Machine-learning estimates, not calculations

Crystal & Space group & System & Theory & Binding energy of the pair in charge state -1 [eV] \\
\hline
monoclinic HfO2 & P21/c & Ti at a Hf site beside Te at an O site & ML-estimated HSE06 & 0.94 \\